Surrogate-model predictions

## P4/mcc TaTe4(100) on I4/mmm NbPd3(101)
ML-r2SCAN+rVV10 results
separation work: 2.45 J/m²

## P42/nmc ZrO2(100) on Ia-3 In2O3(110)
ML-r2SCAN+rVV10 results
separation work: 2.91 J/m²